Machine-learning estimates, not calculations

surrogate HSE06 predicts that substitutional sulfur on the oxygen sublattice beside hafnium at an aluminum site in rhombohedral LaAlO3 has a binding energy (positive if they attract) (between neutral defects) of -0.01 eV.